Values estimated by a neural network (not simulated directly):

formula; symmetry; case; functional; remark; result
Cu(001) on BeO(11−20) (wurtzite structure); -; -; ML-r2SCAN+rVV10; this method failed a lab check; reversible work per unit area to separate the interface into two free surfaces 0.7 J m-2
Sc(NH3)Br3; P-1; -; ML-r2SCAN meta-GGA; -; incompressibility 10 GPa
non-crystalline CH (atomic ratio C:H = 89:11, mass density 3.318 g cm⁻³); -; -; ML-r2SCAN+rVV10; a learned potential made the glass; ΔE_form 0.5 eV atom⁻¹
ZnGe(SeO4)3; R3c; -; ML-r2SCAN meta-GGA; -; low-frequency dielectric constant 7
Pd6Ag3As; P2_1/m; (10-2) face; ML-r2SCAN meta-GGA; -; vacuum work function 4.8 eV
Li3GdAt6; C2; -; ML-HSE06 hybrid DFT; -; estimated electronic band gap 3.4 eV
Li2S(110)/ThO2(110) interface; -; -; ML-r2SCAN+rVV10 with HSE06 band edges; -; VBO (Li2S relative to ThO2) 1.8 eV
W in Al at 800 K; -; -; ML-r2SCAN meta-GGA; -; free energy of grain boundary segregation -0.3 eV
Zn0.5Mg0.5S0.375Se0.625/Zn0.9375Mg0.0625Se heterojunction, strained to Si0.25Ge0.75 (001); -; -; ML-HSE06 + spin-orbit coupling; this method failed a lab check; CBO (Zn0.9375Mg0.0625Se relative to Zn0.5Mg0.5S0.375Se0.625) -0.2 eV
amorphous Ti66Ta23Zr11; -; -; ML-r2SCAN meta-GGA; a learned potential made the glass; ΔE_form 0.1 eV atom⁻¹
La4Rh3/Si(110) interface, with Ca segregation; -; -; ML-r2SCAN meta-GGA; -; specific interfacial energy -0.4 J m-2
NbAl3/CdSe(000-1) interface; -; -; ML-r2SCAN meta-GGA; -; specific interfacial energy 0.8 J m-2